Machine-learning estimates, not calculations

- 3C-SiC, -1 state of As interstitial: ML-predicted r2SCAN migration barrier 1.89 eV
- SnO2 [P42/mnm], interstitial Nb diffusion, rutile, charge +5: surrogate HSE06 activation energy for migration 1.22 eV
- wurtzite ZnO, Pt_i with charge +2: estimated HSE06 hopping barrier for long-range diffusion 1.23 eV
- GaP [F-43m], calcium migration by the interstitial mechanism, zinc-blende, charge +2: ML-predicted r2SCAN kinetic barrier to long-range diffusion 1.4 eV